Machine-learning estimates (not first-principles results).

Task: estimate the ML-r²SCAN+rVV10 result for As<sub>2</sub>Bi<sub>3</sub>S<sub>2</sub> (P-6m2).
Answer: predicted E<sub>g</sub> 0.00 eV

Q: What does ML-r2SCAN meta-GGA give for CuFe<sub>2</sub>Nb<sub>3</sub>Ru<sub>6</sub> (P2)?
A: The predicted E<sub>g</sub> is 0.00 eV.

Q: What does ML-r2SCAN meta-GGA give for CdMgTe<sub>4</sub>Ti (I-4)?
A: The predicted E<sub>g</sub> is 1.14 eV.

Task: estimate the ML-r2SCAN meta-GGA result for Ni3ZnAl6 (P-3m1).
Answer: predicted E<sub>g</sub> 0.00 eV

Q: What does ML-r2SCAN meta-GGA give for P<sub>2</sub>S<sub>3</sub>Ti<sub>4</sub> (Immm)?
A: The predicted E<sub>g</sub> is 0.00 eV.

Q: What does ML-r²SCAN+U+rVV10 give for Cl<sub>6</sub>KMn<sub>2</sub>Tl (C2/c)?
A: The predicted E<sub>g</sub> is 4.36 eV.

Task: estimate the ML-r2SCAN meta-GGA result for NbPt<sub>3</sub>Rh<sub>9</sub>TaTi (P4/n).
Answer: predicted E<sub>g</sub> 0.00 eV

Task: estimate the ML-r2SCAN meta-GGA result for Mg<sub>2</sub>Pt<sub>3</sub>Si (R-3m).
Answer: predicted E<sub>g</sub> 0.00 eV

Task: estimate the ML-r²SCAN+U result for Ni31FeO32 (Pm-3m).
Answer: predicted E<sub>g</sub> 2.33 eV

Q: What does ML-r2SCAN meta-GGA give for CeGdCu2O2Se2 (P4mm)?
A: The predicted E<sub>g</sub> is 0.48 eV.

Q: What does ML-r²SCAN+rVV10 give for Ca3MgAl2SbAs3 (P2)?
A: The predicted E<sub>g</sub> is 0.91 eV.

Task: estimate the ML-r²SCAN+rVV10 result for KH6W2IN38 (Fm-3).
Answer: predicted E<sub>g</sub> 2.15 eV